Estimates, from a fitted model

For each compound: ML-estimated bulk modulus B [GPa]; ML-estimated thermal expansion coefficient α [×10⁻⁶ K⁻¹]; ML-estimated isotropic shear modulus [gigapascals]; ML-estimated ΔH_f [eV/atom]
barium chromium selenide BaCr2Se4: 55, 11.5, 26.2, -1.2
lanthanum iridium oxide La2Ir2O7: 180, 8.4, 66, -2.3
K2Lu2NiSe5: 36, 18.5, 19.0, -1.5
SrB3Cu2: 120, 11.0, 79, -0.20
cadmium calcium oxide Cd0.48Ca0.52O: 120, 13.4, 62, -2.4
CuMn2O8: 21, 17.8, 12.0, -1.0
Zn3P2Se8: 37, 12.5, 18.6, -0.46
MnVO2: 160, 10.1, 72, -2.2
S4Br2O15: 14, 35.9, 9.1, -0.76
TiV2: 140, 8.4, 31.7, -0.04
In4Se2.97O0.03S: 32, 12.1, 15.9, -0.61
MgP2O6: 76, 10.2, 52, -2.7
cobalt aluminum fluoride CoAl2F4 (space group Fd-3m, No. 227): 90, 12.1, 39.4, -2.8
lanthanum sulfide La2S5: 61, 13.1, 32.9, -1.9
EuCdGe3Te4Se: 38, 15.8, 19.2, -0.58
NiSiSe3: 38, 12.7, 21.3, -0.48
Sr2Rb2.96Al6.04: 26, 25.7, 13.9, -0.16
B6Fe: 240, 7.4, 200, -0.19
magnesium oxide Mg3O: 64, 20.4, 33.3, -1.3
calcium strontium carbide Ca1.9Sr0.1C: 50, 13.6, 24.5, -0.20
FeMo2Se10: 22, 18.1, 12.5, -0.35
HfLuP5O16: 57, 8.6, 38.5, -2.9
GdP2Ru2: 130, 11.6, 89, -1.1
potassium gadolinium scandium sulfide KGd4ScS8: 63, 12.2, 30.6, -2.3